Surrogate-model predictions

When Pnma MoGe2(101) on I41/amd TiO2(101) is calculated with ML-r2SCAN+rVV10 (remark: this method failed a lab check: work of separation), the work of separation (WoS) is 0.93 J/m². We ran ML-r2SCAN+rVV10 on Fm-3m Ag(110) on a Fm-3m YSe(100) substrate and found that its work of separation (WoS) is 1.28 J/m².